Estimates, from a fitted model

Columns: ML-estimated elastic stiffness constant C11 [gigapascals]; ML-estimated volume per atom [Å³]; ML-estimated thermal conductivity [W/(m K)]; ML-estimated hardness [GPa]; ML-estimated compression modulus [gigapascals]
Eu0.08Ca0.92: 27, 44, 41.1, 0.44, 17.4
FeCoLi: 130, 12.6, 27.2, 2.4, 86
Sc(OH)3: 100, 8.9, 4.90, 3.2, 52
Ca0.3Y0.7: 49, 37, 11.1, 0.75, 31.1
cubic CaZn [Pm-3m, No. 221]: 51, 26, 71, 1.1, 34.3
LuBr3: 42, 33, 1.48, 0.72, 17.7
RhCu3: 200, 12.3, 62, 2.6, 165
Cs2LiBiCl6: 34, 30, 0.393, 0.74, 19.9